Estimates, from a fitted model

Columns: ML-estimated nanoindentation hardness [HV]; ML-estimated characteristic Debye temperature [K]; ML-estimated volume per atom [Å^3]; ML-estimated linear thermal expansion coefficient [10⁻⁶/K]
Ti0.5W0.5C | 3007 688 10.15 6.4
Nd2Mn0.1Si1.9O7 | 876 469 12.94 7.8
B1.1Rh0.92Pt0.08 | 1540 490 10.00 8.2
Ti2V | 307 282 16.26 8.7
Sm2Ni2Sn | 454 250 20.8 13.7
CdGa2GeS6 | 410 274 22.4 8.5
LiGe6 (#63) | 433 328 20.0 13.0
ZnNi2Se3 | 242 260 17.70 13.1